Estimates from a network trained on simulations for real and hypothetical materials (not first-principles results)

Compound & Space group & Functional & Result \\
\hline
Ta2SnCoO8 & Immm & ML-HSE06, on the structure from r²SCAN+U & ε_inf 4.60 \\
WAs6O12 & P43212 & ML-DFT (r2SCAN) & ε_inf 4.13 \\
Mg11Fe4SnTe16 & I-42m & ML-DFT (r2SCAN) & r2SCAN-calculated ε_inf 6.82 \\
VNaO3 & Pbcm & ML-DFT (r2SCAN) & ε_inf 3.21 \\
YAsO4 & I41/a & ML-DFT (r2SCAN) & ε_inf 3.70 \\
Al2Sc4O9 & P-3c1 & ML-r²SCANh & ε_inf 3.84 \\
Mg4TeSe2S & P-4m2 & ML-hybrid DFT (HSE06) & ε_inf 4.36 \\
BaCu2GeMoO8 & P-1 & ML-HSE06, on the structure from r²SCAN+U & ε_inf 3.76 \\
Sn3SiO5 & Pm & ML-hybrid DFT (HSE06) & ε_inf 4.91 \\
Sn4CoGa2F15 & P-1 & ML-hybrid DFT (HSE06) & ε_inf 2.87 \\
MoTiCaO5 & C2/c & ML-hybrid DFT (HSE06) & ε_inf 6.14 \\
H8C10BrN2ClO6 & P-1 & ML-DFT (r2SCAN) & ε_inf 3.04 \\
PbRh2BaS4O16 & P-1 & ML-DFT (r2SCAN) & r2SCAN-calculated ε_inf 3.58 \\
Sr3Ge2Bi2Sb6Te18 & P-1 & ML-hybrid DFT (HSE06) & ε_inf 17.2 \\
Ge2TeSe & R-3m & ML-hybrid DFT (HSE06) & ε_inf 30.9 \\
AgGaSeS & Cc & ML-DFT (r2SCAN) & ε_inf 6.99 \\
MoTl6Mn3Mg3O21 & R3 & ML-DFT (r2SCAN) & ε_inf 6.81 \\
C8H16N4S2 & P-1 & ML-DFT (r2SCAN) & ε_inf 2.93 \\
Al23RbO34 & Amm2 & ML-hybrid DFT (HSE06) & ε_inf 2.73 \\
NaGdNb2S6O3 & P21 & ML-DFT (r2SCAN) & ε_inf 5.73 \\
Zn3Hg2S5 & Imm2 & ML-DFT (r2SCAN) & r2SCAN-calculated ε_inf 6.66 \\
Rb3AsO4 & Pnma & ML-hybrid DFT (HSE06) & ε_inf 2.47 \\
MgBa2F6 & R3 & ML-r²SCAN and HSE06 & ε_inf 2.31 \\
HgO & P41 & ML-DFT-PBEsol & ε_inf 6.97 \\
Sr3B2N4 & Pnna & ML-DFT (r2SCAN) & ε_inf 3.95 \\
AgCuNaF4 & P2221 & ML-hybrid DFT (HSE06) & ε_inf 2.49 \\
ZnPtTi & F-43m & ML-DFT (r2SCAN) & r2SCAN-calculated ε_inf 22.0 \\
Ba5Nb4O15 & P-3m1 & ML-DFT (r2SCAN) & r2SCAN-calculated ε_inf 4.66 \\
Sn2Zn2AsP3 & C2 & ML-r²SCAN and r²SCAN+rVV10 & ε_inf 11.1 \\
CaHfTi2SnO8 & C2 & ML-hybrid DFT (HSE06) & ε_inf 4.63 \\
sodalite-type Li4Be3P3O12Cl & - & ML-DFT (r2SCAN) & ε_inf 2.42 \\
Sr6ZnHfB6O18 & R-3 & ML-DFT (r2SCAN) & ε_inf 3.11 \\